{"compound": "BaAg2SiO4", "space_group": "I222", "system": "at 300 K", "method": "ML-r²SCAN", "isotopically pure lattice thermal conductivity [W/(m K)]": 1.4}
{"compound": "SrBe4Te5", "space_group": "I-4", "system": "temperature: 300", "method": "ML-r2SCAN+rVV10", "mean lattice thermal conductivity with one isotope of each element at 300 K by the Boltzmann equation in r2SCAN [W/(m K)]": 2.7}
{"compound": "Cu4OF6", "space_group": "P42/nmc", "system": "at 300 K", "method": "ML-r2SCAN+U", "isotopically pure lattice thermal conductivity [W/(m K)]": 4}
{"compound": "BaHgZn2Se4", "space_group": "I-42m", "method": "ML-r²SCAN", "mean lattice thermal conductivity with one isotope of each element at 300 K by the Boltzmann equation in r2SCAN [W/(m K)]": 0.8}
{"compound": "Na3Sn2GeP3", "space_group": "P31m", "system": "at 300 K", "method": "ML-r²SCAN", "isotopically pure lattice thermal conductivity [W/(m K)]": 2.0}
{"compound": "Ca4SiZrO8", "space_group": "Pbam", "system": "temperature: 300", "method": "ML-r²SCAN", "mean lattice thermal conductivity with one isotope of each element at 300 K by the Boltzmann equation in r2SCAN [W/(m K)]": 4}
{"compound": "CaNi2TeO6", "space_group": "R3", "system": "T = 300 K", "method": "ML-r2SCAN+U", "isotopically pure lattice thermal conductivity [W/(m K)]": 8}
{"compound": "Ca3AsP2N7", "space_group": "R-3m", "system": "T = 300 K", "method": "ML-r²SCAN", "isotopically pure lattice thermal conductivity [W/(m K)]": 5}
{"compound": "TmYO2BrCl", "space_group": "P3m1", "system": "temperature: 300", "method": "ML-r2SCAN+D4", "mean lattice thermal conductivity with one isotope of each element at 300 K by the Boltzmann equation in r2SCAN [W/(m K)]": 12}
{"compound": "MgGa2Te4", "space_group": "I-4", "system": "temperature: 300", "method": "ML-r²SCAN", "mean lattice thermal conductivity with one isotope of each element at 300 K by the Boltzmann equation in r2SCAN [W/(m K)]": 4}
{"compound": "Ga4SnS4", "space_group": "Pa-3", "system": "at 300 K", "method": "ML-r²SCAN", "isotopically pure lattice thermal conductivity [W/(m K)]": 7}
{"compound": "Pd3ZrO8", "space_group": "Pm", "system": "temperature: 300", "method": "ML-r²SCAN", "mean lattice thermal conductivity with one isotope of each element at 300 K by the Boltzmann equation in r2SCAN [W/(m K)]": 22}
{"compound": "AgBPtS4", "space_group": "P1", "method": "ML-r²SCAN", "mean lattice thermal conductivity with one isotope of each element at 300 K by the Boltzmann equation in r2SCAN [W/(m K)]": 3}
{"compound": "Rb2LuGa2AgTe5", "space_group": "P1", "system": "at 300 K", "method": "ML-r2SCAN+rVV10", "isotopically pure lattice thermal conductivity [W/(m K)]": 0.5}
{"compound": "Ba4Mn4Bi4AsO4", "space_group": "P21/c", "system": "at 300 K", "method": "ML-r2SCAN+rVV10", "isotopically pure lattice thermal conductivity [W/(m K)]": 2.0}
{"compound": "As2Te3", "space_group": "I213", "system": "temperature: 300", "method": "ML-r²SCAN", "mean lattice thermal conductivity with one isotope of each element at 300 K by the Boltzmann equation in r2SCAN [W/(m K)]": 0.5}
{"compound": "Cs2KCrF6", "space_group": "Fm-3m", "system": "T = 300 K", "method": "ML-r²SCAN", "isotopically pure lattice thermal conductivity [W/(m K)]": 1.5}
{"compound": "LaSc3S6", "space_group": "P21/m", "system": "at 300 K", "method": "ML-r²SCAN", "isotopically pure lattice thermal conductivity [W/(m K)]": 3.2}
{"compound": "BaGaSi5O2N7", "space_group": "P21/c", "system": "T = 300 K", "method": "ML-r²SCAN", "isotopically pure lattice thermal conductivity [W/(m K)]": 4}
{"compound": "KGe2As4NO15", "space_group": "Pnn2", "system": "T = 300 K", "method": "ML-r²SCAN", "isotopically pure lattice thermal conductivity [W/(m K)]": 1.7}
{"compound": "Be3WN4", "space_group": "Pmc21", "system": "T = 300 K", "method": "ML-r²SCAN", "isotopically pure lattice thermal conductivity [W/(m K)]": 37}
{"compound": "Cd2(SO4)(OH)2", "space_group": "P21/c", "method": "ML-r²SCAN", "mean lattice thermal conductivity with one isotope of each element at 300 K by the Boltzmann equation in r2SCAN [W/(m K)]": 1.4}
{"compound": "AgMgInSe3", "space_group": "I-42d", "system": "temperature: 300", "method": "ML-r2SCAN+rVV10", "mean lattice thermal conductivity with one isotope of each element at 300 K by the Boltzmann equation in r2SCAN [W/(m K)]": 0.9}
{"compound": "RbAl2Hf2N5", "space_group": "C2/m", "system": "T = 300 K", "method": "ML-r²SCAN", "isotopically pure lattice thermal conductivity [W/(m K)]": 13}
{"compound": "TcAuF6", "space_group": "P-1", "system": "T = 300 K", "method": "ML-r2SCAN+rVV10", "isotopically pure lattice thermal conductivity [W/(m K)]": 1.8}
{"compound": "MgCdSi2P4", "space_group": "I-4", "method": "ML-r²SCAN", "mean lattice thermal conductivity with one isotope of each element at 300 K by the Boltzmann equation in r2SCAN [W/(m K)]": 14}
{"compound": "In4SnSe7", "space_group": "Pc", "system": "T = 300 K", "method": "ML-r2SCAN+rVV10", "isotopically pure lattice thermal conductivity [W/(m K)]": 0.5}
{"compound": "Al15Ga5Sb16P4", "space_group": "I-4", "system": "T = 300 K", "method": "ML-r2SCAN+rVV10", "isotopically pure lattice thermal conductivity [W/(m K)]": 21}
{"compound": "RbFe3S5", "space_group": "C2/m", "system": "at 300 K", "method": "ML-r²SCAN", "isotopically pure lattice thermal conductivity [W/(m K)]": 1.1}
{"compound": "Ca9Si4Ge2S6", "space_group": "P-42m", "method": "ML-r²SCAN", "mean lattice thermal conductivity with one isotope of each element at 300 K by the Boltzmann equation in r2SCAN [W/(m K)]": 3.1}
{"compound": "LaWO4", "space_group": "P21/c", "system": "T = 300 K", "method": "ML-r2SCAN+U", "isotopically pure lattice thermal conductivity [W/(m K)]": 3.1}
{"compound": "SrThP2S8", "space_group": "P42/mbc", "method": "ML-r2SCAN+rVV10", "mean lattice thermal conductivity with one isotope of each element at 300 K by the Boltzmann equation in r2SCAN [W/(m K)]": 1.8}